# Surrogate-model predictions for materials that may not exist

Crystal	Space group	System	Method	Remark	Result
a-Al₁₀As₅₅S₆Se₂₉	-	-	ML-r2SCAN+D3	a learned potential made the glass	E_form -0.16 eV per atom
amorphous Sr49Si30Al21 oxide	-	-	ML-DFT-r2SCAN	a learned potential made the glass	E_form -3.20 eV per atom
largely disordered AlCd on amorphous ZrO2	-	-	ML-DFT-r2SCAN	a learned potential made the glass	work of separation W_sep without relaxation 1.89 J m-2
Pt(001) on LiTaO3(11−20) (lithium niobate structure)	-	-	ML-r2SCAN+rVV10 with HSE06 band edges	-	φBn 2.04 eV
NaNb3O8	P21/c	Cr on Nb's site	ML-r2SCAN with HSE06 band edges	further charges may be stable	(0/−) CTL above the VBM 2.45 eV
C6H20N4Si	P-1	(001) surface, from the bulk band edges	ML-DFT-r2SCAN	-	VBM depth below vacuum 4.38 eV
amorphous SiO₂/HfO₂ stack with an oxide layer whose cations are 75% praseodymium and 25% tungsten	-	-	ML-DFT-r2SCAN	a learned potential made the glass; this method failed a lab check; the HfO2 is largely crystalline	ΔVt -0.459 V
Cu2CaWO6	I4/m	O vacancy	ML-DD-RSH-CAM	further charges may be stable	(+/0) CTL above the VBM 3.68 eV
Dy₂Au₂In	P4/mbm	(100) surface plane	ML-DFT-r2SCAN	-	electron work function 4.11 eV
potassium lead hexanitronickelate(II) (K₂PbNi(NO₂)₆)	Fm3̄	-	ML-r2SCAN+U	-	modulus of rigidity 16.7 GPa
InₓGa₁₋ₓP (x = 0.4375)/Al₀.₅Ga₀.₅As₀.₉₃₇₅Sb₀.₀₆₂₅ interface (substrate: GaAs(001))	-	-	ML-HSE06 with spin–orbit coupling	this method failed a lab check	valence band discontinuity ΔEv (positive if higher in In₀.₄₃₇₅Ga₀.₅₆₂₅P) -0.33 eV
ZnCoMnF6	P-31c	-	ML-r2SCAN+U	-	B0 101 GPa
AgVTeO₆	P3̄1c	-	ML-DFT-r2SCAN	-	electron band mass 1.00 m₀
a-Se₂₉Si₃₀Te₄₁	-	-	ML-r2SCAN+rVV10	a learned potential made the glass	E_form -0.14 eV per atom
CaAu₃Ni₂	P6/mmm	-	ML-DFT-r2SCAN	-	modulus of rigidity 44.4 GPa
BaMg₄Sn₃	P4/mmm	-	ML-DFT-r2SCAN	-	room-temperature resistivity 68 micro-ohm cm
amorphous SiO₂/HfO₂ stack with an oxide layer whose cations are 75% phosphorus and 25% gallium	-	-	ML-DFT-r2SCAN	a learned potential made the glass; this method failed a lab check; the HfO2 is largely crystalline	ΔVt -0.298 V
Ru(0001)/SiO₂(001) (α-cristobalite structure) interface	-	-	ML-r2SCAN+rVV10	this method failed a lab check	work of separation 2.26 J m-2
Na₈Zr₇N₁₂	C2/m	neutral Va_N center, N-rich	ML-DFT-r2SCAN	-	E_f 3.04 eV
Ba₇SrGe₈O₂₄	Pm3̄m	(211) surface plane	ML-DFT-PBEsol	-	electron work function 4.97 eV
Pa-3 CuS2(100) on Pnma SrCO3(100)	-	-	ML-r2SCAN+rVV10 with HSE06 band edges	this method failed a lab check	φBn 4.32 eV
TlCrMo₂O₈	Pnma	-	ML-r2SCAN+U	without LO-TO splitting	highest phonon wavenumber at q = 0 (without LO–TO splitting) 1000 cm^-1
La0.5Y0.5Al0.5Sc0.5O3/Sr0.5Pb0.5SnO3 on KTaO3(001)	-	-	an ML model of a dielectric-dependent hybrid with spin–orbit coupling	this method failed a lab check	valence band discontinuity ΔEv (positive if higher in La₀.₅Y₀.₅Al₀.₅Sc₀.₅O₃) -0.56 eV
Cs₁₂SrCu₆Bi₃P₅	P1̄	-	ML-r2SCAN+rVV10	-	effective mass of a hole (m*h) 3.7 m₀
CdIn₂Co₃IrRh	P1	(100) surface plane	ML-RPBE	-	*CO adsorption energy ΔE from RPBE -1.71 eV
Nb₂Pt₃S₈	Pbam	(010) surface plane	ML-DFT-r2SCAN	-	VBM depth below vacuum 5.78 eV
Li2PbGeS3	R3m	-	ML-r2SCAN+rVV10	-	B0 43.7 GPa
Sr₄CaMg₃Sn₄	P4/nmm	-	ML-DFT-r2SCAN	without LO-TO splitting	highest phonon wavenumber at q = 0 (without LO–TO splitting) 252 cm^-1
ScMoMn₄	F4̄3m	-	ML-DFT-r2SCAN	-	plasma energy 1.77 eV
Rh₂OsSe₄	C2/m	(001) surface plane	ML-r2SCAN+rVV10	-	electron work function 5.18 eV
Li₂CaP₂O₇	R32	-	ML-r2SCAN+U and HSE06	-	high-frequency dielectric constant 2.43
orthorhombic InOF(101)/cubic PbSe(100) heterojunction	-	-	ML-r2SCAN+rVV10 with HSE06 band edges	-	valence band discontinuity ΔEv (positive if higher in InOF) -3.32 eV